# Surrogate-model predictions (not first-principles results)

Task: estimate the ML-r²SCAN result for SrPtTeO6 [P312] (at 300 K).
Answer: isotopically pure κph 11 W/(m K)

Task: estimate the ML-r²SCAN result for monoclinic Ba3Mg2O5 [P21/c].
Answer: predicted energy band gap 3.5 eV

Q: What does ML-HSE give for the (010) surface of KDyW2O8 [C2/c] (from the bulk band edges) (remark: 4f levels left out)?
A: The ionization energy is 6.9 eV.

Task: estimate the ML-r²SCAN result for tetragonal CeIr2Ge2 [P4/nmm].
Answer: shear modulus G 57 GPa

Q: What does ML-r2SCAN+rVV10 with HSE06 band edges give for a fcc Al (100)/monoclinic ZnSiO3 (100) Schottky contact (remark: this method failed a lab check)?
A: The n-type SBH is 1.3 eV.

Q: What does ML-r²SCAN give for the Zr5Pb3–In2AsP (001) interface?
A: The interface energy per unit area is -0.7 J/m².

Task: estimate the ML-r²SCAN result for orthorhombic Cs3CuU4Ti4O24 [Fmmm].
Answer: r2SCAN high-frequency relative permittivity 4.9

Task: estimate the ML-r2SCAN+rVV10 with HSE06 band edges result for a cubic CoSi (100)/zinc-blende AlSb (100) Schottky contact, coincidence cell 2 (remark: this method failed a lab check).
Answer: n-type SBH 1.1 eV